Surrogate-model predictions

Within ML-predicted r²SCAN, F diffusing interstitially in rutile titania (P42/mnm) (1- charge state) is found to have a migration barrier of 0.62 eV.
In diffusing interstitially in zinc-blende cadmium telluride (F-43m) (3+ charge state) was studied in ML-r²SCAN, where its migration barrier equals 1.04 eV.
Within surrogate HSE06, the C–vacancy pair moving on the Ge sublattice in diamond-cubic germanium (Fd-3m) (1- charge state) is found to have a migration barrier of 2.35 eV.
Within ML-r²SCAN, Hf diffusing interstitially in zinc-blende gallium antimonide (F-43m) (1+ charge state) is found to have a migration barrier of 1.73 eV.